{"formula": "Hf3RuC2 (hafnium ruthenium carbide)", "sg": "P63/mmc, #194", "case": "neutral vacancy on the hafnium sublattice (VHf), Hf-rich limit", "xc": "ML-DFT (r2SCAN)", "energy of formation [eV]": 5.10}
{"formula": "ZnMnSiO4", "sg": "R-3, #148", "case": "neutral vacancy on the oxygen sublattice (VO), O-rich limit", "xc": "ML-r²SCAN+U", "energy of formation [eV]": 5.43}